Neural-network predictions for possibly hypothetical materials

ML-HSE06 run on amorphous yttrium germanium scandium oxynitride (Y0.43Ge0.32Sc0.25O1.187N0.315) (remark: a learned potential made the glass) finished: estimated band gap (tail states included) = 4.0 eV
ML-HSE06 run on a-S0.82Cd0.09Ga0.09 (remark: a learned potential made the glass) finished: estimated gap without tail states = 2.4 eV
ML-HSE06 run on a-S0.51Ge0.23Ga0.13Se0.13 (remark: a learned potential made the glass) finished: estimated gap without tail states = 2.7 eV
ML-HSE06 run on a-SiTiOx (Si:Ti = 96:4) (remark: a learned potential made the glass) finished: estimated band gap (tail states included) = 5.8 eV
ML-HSE06 run on a-S0.49Te0.27As0.16Ga0.08 (remark: a learned potential made the glass) finished: estimated gap without tail states = 1.7 eV
ML-HSE06 run on amorphous Sb14Si5Se81 (remark: a learned potential made the glass) finished: estimated gap without tail states = 1.8 eV
ML-HSE06 run on a-Al0.73Sr0.27O1.36 (remark: a learned potential made the glass) finished: estimated band gap (tail states included) = 5.0 eV
ML-r2SCAN run on a-Sc0.62Al0.38Ox (remark: a learned potential made the glass) finished: estimated band gap (tail states included) = 4.1 eV
ML-HSE06 run on a-S0.45Ga0.37Se0.11Sb0.07 (remark: a learned potential made the glass) finished: estimated gap without tail states = 2.6 eV
ML-r2SCAN run on amorphous germanium tantalum oxynitride (Ge0.76Ta0.24O1.622N0.332) (remark: a learned potential made the glass) finished: estimated band gap (tail states included) = 2.8 eV
ML-HSE06 run on amorphous As12Ge13Ga12S63 (remark: a learned potential made the glass) finished: estimated gap without tail states = 2.7 eV
ML-r2SCAN run on amorphous lanthanum silicon tantalum oxynitride (La0.47Si0.43Ta0.1O1.32N0.33) (remark: a learned potential made the glass) finished: estimated band gap (tail states included) = 3.4 eV
ML-HSE06 run on amorphous Sb58Mg42 oxynitride with 18% N (remark: a learned potential made the glass) finished: estimated band gap (tail states included) = 3.1 eV
ML-r2SCAN+D3 run on amorphous Sb21Ge5Te59S15 (remark: a learned potential made the glass) finished: estimated gap without tail states = 1.0 eV
ML-r2SCAN run on a-Y0.4Mg0.38Si0.22O1.42 (remark: a learned potential made the glass) finished: estimated band gap (tail states included) = 4.2 eV
ML-HSE06 run on a-Se0.53Ge0.4S0.07 (remark: a learned potential made the glass) finished: estimated gap without tail states = 2.1 eV
ML-HSE06 run on amorphous Ge21Te39Se40 (remark: a learned potential made the glass) finished: estimated gap without tail states = 1.7 eV
ML-r2SCAN run on amorphous aluminum silicon oxynitride (Al0.55Si0.45O1.432N0.195) (remark: a learned potential made the glass) finished: estimated band gap (tail states included) = 3.8 eV
ML-r2SCAN+D3 run on a-Se0.77Sb0.1Si0.08S0.05 (remark: a learned potential made the glass) finished: estimated gap without tail states = 1.5 eV
ML-HSE06 run on a-Ge0.4Te0.39Si0.11S0.1 (remark: a learned potential made the glass) finished: estimated gap without tail states = 1.5 eV
ML-r2SCAN run on a-Te0.58Mg0.42O1.58 (remark: a learned potential made the glass) finished: estimated band gap (tail states included) = 2.6 eV
ML-HSE06 run on amorphous As38Te50S12 (remark: a learned potential made the glass) finished: estimated gap without tail states = 1.5 eV
ML-HSE06 run on a-Se0.49As0.34Si0.12Ga0.05 (remark: a learned potential made the glass) finished: estimated gap without tail states = 2.2 eV
ML-HSE06 run on amorphous Si88Ti12 oxide (remark: a learned potential made the glass) finished: estimated band gap (tail states included) = 5.4 eV